| crystal | theory | remark | E_v(first layer) - E_v(second layer) [eV] |
|---|---|---|---|
| In0.75Ga0.25As0.5Sb0.5/In0.25Al0.75As0.1875Sb0.8125 on GaSb(001) | ML-HSE06 + spin-orbit coupling | this method failed a lab check | 0.17 |
| InSb/In0.6875Al0.3125As on AlSb(001) | ML-HSE06 + spin-orbit coupling | this method failed a lab check | 0.85 |
| GaAs/Ga0.5In0.5As on GaAs0.8125Sb0.1875(001) | ML-HSE06 + spin-orbit coupling | this method failed a lab check | -0.06 |
| In0.4375Al0.5625As0.25P0.75/In0.25Ga0.75As0.4375Sb0.5625 on In0.5Al0.5As(001) | ML-HSE06 + spin-orbit coupling | this method failed a lab check | -1.05 |
| In0.25Ga0.75As0.6875Sb0.3125/ZnTe0.625Se0.375 on GaSb(001) | ML-HSE06 + spin-orbit coupling | this method failed a lab check | 0.59 |
| InP0.0625As0.9375/Ga0.4375Al0.5625As on InP(001) | ML-HSE06 + spin-orbit coupling | this method failed a lab check | 0.25 |
| InP/Al0.6875In0.3125As on GaAs(110) | ML-HSE06 + spin-orbit coupling | this method failed a lab check | -0.04 |
| ZnSe/InP0.8125As0.1875 on Si(001) | ML-HSE06 + spin-orbit coupling | this method failed a lab check | -0.72 |
| Hg0.25Zn0.5625Cd0.1875S0.5625Se0.25Te0.1875/Mg0.625Hg0.375S on GaAs(110) | ML-HSE06 + spin-orbit coupling | this method failed a lab check | 0.94 |
| MgS0.5625Se0.1875Te0.25/Cd0.5Mg0.5S0.3125Se0.6875 on InP(001) | ML-HSE06 + spin-orbit coupling | this method failed a lab check | 0.29 |
| In0.6875Ga0.3125As0.1875P0.8125/Al0.625Ga0.375As0.125Sb0.875 on In0.0625Ga0.9375As(110) | ML-HSE06 + spin-orbit coupling | this method failed a lab check | -1.02 |
| Ga0.4375Al0.5625Sb/In0.25Al0.75As0.75Sb0.25 on InP(001) | ML-HSE06 + spin-orbit coupling | this method failed a lab check | 0.74 |
| Hg0.3125Zn0.4375Cd0.25Se0.625Te0.375/AlSb on In0.9375Ga0.0625As(001) | ML-HSE06 + spin-orbit coupling | this method failed a lab check | -0.53 |
| GaAs/In0.3125Ga0.6875As0.9375P0.0625 on GaAs(001) | ML-HSE06 + spin-orbit coupling | this method failed a lab check | -0.10 |
| In0.5625Al0.4375As/Al0.875Ga0.125P0.5625Sb0.4375 on GaAs(110) | ML-HSE06 + spin-orbit coupling | this method failed a lab check | -0.02 |
| In0.875Al0.0625Ga0.0625As/GaSb on AlP0.0625Sb0.9375(001) | ML-HSE06 + spin-orbit coupling | this method failed a lab check | -0.55 |
| ZnSe/GaP0.5Sb0.5 on In0.125Al0.875As(110) | ML-HSE06 + spin-orbit coupling | this method failed a lab check | -1.27 |
| Ga0.5625In0.4375As/Ga0.0625In0.9375As on InAs(001) | ML-HSE06 + spin-orbit coupling | this method failed a lab check | 0.17 |
| In0.25Al0.75As0.3125Sb0.6875/Al0.625Ga0.375As0.4375Sb0.5625 on GaSb(001) | ML-HSE06 + spin-orbit coupling | this method failed a lab check | -0.07 |
| Ga0.5625In0.4375P/Ge0.9375Si0.0625 on GaAs(001) | ML-HSE06 + spin-orbit coupling | this method failed a lab check | -0.95 |
| Cd0.5625Hg0.4375S/Ge0.21875Si0.78125 on InAs0.9375Sb0.0625(110) | ML-HSE06 + spin-orbit coupling | this method failed a lab check | -1.08 |
| AlP/MgS on Al0.4375Ga0.5625P(001) | ML-HSE06 + spin-orbit coupling | this method failed a lab check | 1.63 |
| GaP0.1875As0.8125/In0.125Al0.875As0.375P0.625 on Al0.375Ga0.625P(001) | ML-HSE06 + spin-orbit coupling | this method failed a lab check | 0.74 |
| Ge0.9375Si0.0625/Sn0.0625Si0.9375 on Si0.96Ge0.04(110) | ML-HSE06 + spin-orbit coupling | this method failed a lab check | 0.74 |